# Surrogate-model predictions for possibly hypothetical materials (not first-principles results)

Formula  Functional  Remark  Estimated Tauc band gap [eV]
glassy 32.1Al₂O₃–50.7SiO₂–17.2P₂O₅ (mol%)  ML-r²SCAN with HSE06's shift  a learned potential made the glass; this method failed a lab check  6.87
glassy 50.9MgO–18.3Al₂O₃–30.8TiO₂ (mol%)  ML-r²SCAN with HSE06's shift  a learned potential made the glass; this method failed a lab check  4.54
amorphous Si65Zn20Al15 oxide  ML-r²SCAN with HSE06's shift  a learned potential made the glass; this method failed a lab check  5.12
glassy Ge₄Te₈₁Se₁₅  ML-r²SCAN with HSE06's shift  a learned potential made the glass; this method failed a lab check  0.56
amorphous La71Sr29 oxynitride with 43% N  ML-r²SCAN with HSE06's shift  a learned potential made the glass; this method failed a lab check  2.56
amorphous Si61B20Al19 oxide  ML-r²SCAN with HSE06's shift  a learned potential made the glass; this method failed a lab check  7.26
glassy 59.4SiO₂–17Y₂O₃–19.4TiO₂–4.2Al₂O₃ (mol%)  ML-r²SCAN with HSE06's shift  a learned potential made the glass; this method failed a lab check  4.56
glassy Ge₂₁Ti₁₈Te₃₉S₂₂  ML-r²SCAN with HSE06's shift  a learned potential made the glass; this method failed a lab check  0.93
glassy Sb₃₇As₃₉S₂₄  ML-r²SCAN with HSE06's shift  a learned potential made the glass; this method failed a lab check  0.58
amorphous Co53La47 oxide  ML-r²SCAN with HSE06's shift  a learned potential made the glass; this method failed a lab check  4.01
glassy Zr₀.₇₄Hf₀.₂₆O₁.₃₅₇N₀.₄₂₉  ML-r²SCAN with HSE06's shift  a learned potential made the glass; this method failed a lab check  3.55
glassy 66TiO₂–34SiO₂ (mol%)  ML-r²SCAN with HSE06's shift  a learned potential made the glass; this method failed a lab check  4.30
glassy Ga₉Sb₁₂Se₇₉  ML-r²SCAN with HSE06's shift  a learned potential made the glass; this method failed a lab check  1.27
SiNaON glass (35.3 at.% Si, 4.8 at.% Na, 33.5 at.% O and 26.3 at.% N)  ML-r²SCAN with HSE06's shift  a learned potential made the glass; this method failed a lab check  5.18
glassy W₀.₄₅Al₀.₃₁Mg₀.₂₄O₀.₈₂₂N₀.₈₂₂  ML-r²SCAN with HSE06's shift  a learned potential made the glass; this method failed a lab check  3.33
glassy 55.4Al₂O₃–23.2B₂O₃–21.4SiO₂ (mol%)  ML-r²SCAN with HSE06's shift  a learned potential made the glass; this method failed a lab check  6.30